Al0.9375In0.0625Sb/Hg0.625Mg0.375Se0.5Te0.5 heterojunction on a (001) GaSb substrate / ML-HSE06 + spin-orbit coupling (remark: this method failed a lab check) / band offset CBM(Hg0.625Mg0.375Se0.5Te0.5) − CBM(In0.0625Al0.9375Sb) -1.19 eV
CaSc2Zn2Tc8Pd8 (P42/mmc) / ML-DFT-r2SCAN / plasma frequency ω_p 3.35 eV